Surrogate-model predictions

When Al on Si's site next to interstitial K in HfSiO4 (I41/amd) is calculated with surrogate HSE06 (remark: shallow levels aren't counted), the transition level above valence band (+1/0) is 0.41 eV. When a tin substitutional paired with an antimony substitutional in diamond (C) is calculated with ML-HSE06 (remark: shallow levels aren't counted), the transition level above valence band (+1/-1) is 5.13 eV. We ran ML-predicted HSE06 on an oxygen vacancy defect paired with niobium replacing silicon in alpha-quartz SiO2 (P3_221) (remark: shallow levels aren't counted) and found that its transition level above valence band (+1/0) is 4.33 eV. When interstitial manganese paired with interstitial lithium in monoclinic ordered Hf0.5Zr0.5O2 (Pc) (ordered alloy phase) is calculated with estimated HSE06 (remark: shallow levels aren't counted), the transition level above valence band (-2/-3) is 5.58 eV. When zirconium replacing magnesium paired with sodium replacing magnesium in rock-salt MgO is calculated with ML-predicted HSE06 (remark: shallow levels aren't counted), the transition level above valence band (+1/0) is 5.13 eV. When indium replacing boron paired with carbon replacing boron in c-BN is calculated with ML-predicted HSE06 (remark: shallow levels aren't counted), the transition level above valence band (+1/-1) is 4.83 eV. We ran estimated HSE06 on K on Sn's site next to Sr on Sn's site in α-SnO (P4/nmm) (remark: shallow levels aren't counted) and found that its transition level above valence band (0/-1) is 0.22 eV. When interstitial chromium paired with rhenium replacing molybdenum in 2H-MoS2 is calculated with ML-predicted HSE06 (remark: shallow levels aren't counted), the transition level above valence band (+3/+2) is 0 eV. When Ag on Si's site next to interstitial F in diamond cubic Si (Fd-3m) is calculated with surrogate HSE06 (remark: shallow levels aren't counted), the transition level above valence band (+1/0) is 0.44 eV. When interstitial iron paired with manganese replacing aluminum in wurtzite AlN is calculated with ML-predicted HSE06 (remark: shallow levels aren't counted), the transition level above valence band (+2/+1) is 1.07 eV. When interstitial lithium paired with molybdenum replacing indium in bixbyite In2O3 (Ia-3) is calculated with estimated HSE06 (remark: shallow levels aren't counted), the transition level above valence band (+4/+3) is 1.29 eV. When interstitial lithium paired with oxygen replacing silicon in 4H-SiC is calculated with ML-HSE06 (remark: shallow levels aren't counted), the transition level above valence band (+1/0) is 2.07 eV. We ran ML-HSE06 on interstitial cobalt paired with chlorine replacing oxygen in sapphire (Al2O3) (remark: shallow levels aren't counted) and found that its transition level above valence band (-1/-2) is 7.95 eV. When interstitial nickel paired with copper replacing gallium in cubic GaAs is calculated with ML-HSE06 (remark: shallow levels aren't counted), the transition level above valence band (-1/-2) is 0.88 eV. We ran surrogate HSE06 on Mo on Ga's site next to Na on Ga's site in β-Ga2O3 (C2/m) (remark: shallow levels aren't counted) and found that its transition level above valence band (0/-1) is 2.82 eV. When interstitial beryllium paired with yttrium replacing hafnium in orthorhombic hafnium oxide (HfO2) (Pca2_1) is calculated with estimated HSE06 (remark: shallow levels aren't counted), the transition level above valence band (-1/-3) is 5.58 eV. We ran ML-predicted HSE06 on interstitial sodium paired with a gallium vacancy defect in hexagonal GaN (remark: shallow levels aren't counted) and found that its transition level above valence band (-1/-2) is 1.52 eV. When strontium replacing silicon paired with iron replacing silicon in β-Si3N4 (P6_3/m) is calculated with estimated HSE06 (remark: shallow levels aren't counted), the transition level above valence band (0/-1) is 1.36 eV. When interstitial beryllium paired with fluorine replacing tellurium in zinc-blende CdTe (F-43m) is calculated with estimated HSE06 (remark: shallow levels aren't counted), the transition level above valence band (+1/0) is 1.5 eV. We ran surrogate HSE06 on a zirconium divacancy in monoclinic ZrO2 (P2_1/c) (remark: shallow levels aren't counted) and found that its transition level above valence band (-6/-8) is 2.73 eV. When Be on In's site next to C on P's site in zinc-blende InP (F-43m) is calculated with surrogate HSE06 (remark: shallow levels aren't counted), the transition level above valence band (-1/-2) is 0.27 eV. When an aluminum vacancy defect paired with lithium replacing aluminum in rhombohedral LaAlO3 is calculated with estimated HSE06 (remark: shallow levels aren't counted), the transition level above valence band (-4/-5) is 1.74 eV. When tin replacing indium paired with boron replacing indium in monoclinic indium gallium zinc oxide (InGaZnO4) (P2/m) (ordered alloy phase) is calculated with ML-HSE06 (remark: shallow levels aren't counted), the transition level above valence band (+2/+1) is 0.06 eV. We ran estimated HSE06 on phosphorus replacing titanium paired with nickel replacing titanium in anatase (TiO2) (remark: shallow levels aren't counted) and found that its transition level above valence band (+1/-1) is 1.53 eV.